Ba2Ca2BiPO (space group I4mm) was studied in ML-r²SCAN+rVV10, where its frequency of the highest phonon mode equals 372 cm-1.
Within ML-r2SCAN, Ga3O3(SbO4) (space group R3m) is found to have a frequency of the highest phonon mode of 915 cm-1.
Y2VSi2 (space group Immm) was studied in ML-r2SCAN, where its frequency of the highest phonon mode equals 366 cm-1.
CoIn2SnO6 (space group R3) was studied in ML-r²SCAN+U, where its frequency of the highest phonon mode equals 641 cm-1.
Within ML-r2SCAN, Ca2AlNbN4 (space group Pmn21) is found to have a frequency of the highest phonon mode of 871 cm-1.
Na2AgF4 (space group P4/mmm) was studied in ML-r2SCAN, where its frequency of the highest phonon mode equals 472 cm-1.
RaCu3Ga2Nb2O12 (space group Pn-3) was studied in ML-r2SCAN, where its frequency of the highest phonon mode equals 747 cm-1.
Within ML-r2SCAN, Lu4CaSi3O13 (space group P63) is found to have a frequency of the highest phonon mode of 1054 cm-1.
Within ML-r2SCAN, lanthanum dysprosium oxide (LaDyO3) (space group Pnma) is found to have a frequency of the highest phonon mode of 622 cm-1.
Within ML-r2SCAN, Hf3Zr3Os4Hg3 (space group R3m) is found to have a frequency of the highest phonon mode of 230 cm-1.
TlCr3S5 (space group C2/m) was studied in ML-r2SCAN, where its frequency of the highest phonon mode equals 387 cm-1.
Within ML-r2SCAN, Ti4Co3 (space group R-3) is found to have a frequency of the highest phonon mode of 307 cm-1.
Li2Sb2S2O11 (space group Cmcm) was studied in ML-r2SCAN, where its frequency of the highest phonon mode equals 1256 cm-1.
Within ML-r2SCAN, ZrV2Se7 (space group Pa-3) is found to have a frequency of the highest phonon mode of 324 cm-1.
Within ML-r2SCAN, Rb3PdH5 (space group P4/mbm) is found to have a frequency of the highest phonon mode of 1814 cm-1.
Within ML-r²SCAN+rVV10, Na3GdLu7Cd7I31Cl3 (space group P-1) is found to have a frequency of the highest phonon mode of 218 cm-1.
Pb2CuO5 (space group C2/m) was studied in ML-r2SCAN, where its frequency of the highest phonon mode equals 646 cm-1.
Sr2Zn(BO3)2 (space group R-3m) was studied in ML-r2SCAN, where its frequency of the highest phonon mode equals 1367 cm-1.
BaAlO(AsO4) (space group P-6) was studied in ML-r2SCAN, where its frequency of the highest phonon mode equals 976 cm-1.
rubidium tetrabromozincate (Rb2ZnBr4) (space group Pnma) was studied in ML-r²SCAN+rVV10, where its frequency of the highest phonon mode equals 245 cm-1.
Ba3Al2C2 (space group Immm) was studied in ML-r2SCAN, where its frequency of the highest phonon mode equals 845 cm-1.
Within ML-r2SCAN, MgGa2C2 (space group Cmce) is found to have a frequency of the highest phonon mode of 795 cm-1.
CsRhP2S7 (space group C2) was studied in ML-r2SCAN, where its frequency of the highest phonon mode equals 616 cm-1.
Within ML-r²SCAN+rVV10, BaCd2GeSe4 (space group Pmmm) is found to have a frequency of the highest phonon mode of 226 cm-1.
Ca2CrWO6 (space group P1) was studied in ML-r²SCAN+U, where its frequency of the highest phonon mode equals 817 cm-1.
CaLaCd2P2SeF (space group P21) was studied in ML-r2SCAN, where its frequency of the highest phonon mode equals 365 cm-1.
Ca3FeS4 (space group P-43m) was studied in ML-r2SCAN, where its frequency of the highest phonon mode equals 345 cm-1.
Li2CeMnTlS4O16 (space group P-1) was studied in ML-r²SCAN+U, where its frequency of the highest phonon mode equals 1262 cm-1.
Within ML-r2SCAN, Gd2Lu2InHgSbO11 (space group P-1) is found to have a frequency of the highest phonon mode of 710 cm-1.
Within ML-r2SCAN, Hf2OsSi2 (space group P4/mbm) is found to have a frequency of the highest phonon mode of 447 cm-1.
RbAcTe4 (space group P4/nbm) was studied in ML-r²SCAN+rVV10, where its frequency of the highest phonon mode equals 170 cm-1.
Within ML-r²SCAN+rVV10, Ca2MgSb2 (space group Ibam) is found to have a frequency of the highest phonon mode of 300 cm-1.